ML estimates for materials that may not exist:

At the ML-HSE06+SOC level, Ga0.1875Al0.8125Sb/Ga0.8125Al0.1875Sb grown on AlSb(001) (remark: this method failed a lab check) shows a conduction band discontinuity ΔEc (positive if higher in the second layer) of -0.4 eV.
At the ML-r2SCAN+rVV10 with HSE06 band edges level, TaSi2 (10-10) on top of MgSe (100) (remark: this method failed a lab check) shows a barrier height ΦBn of 0.6 eV.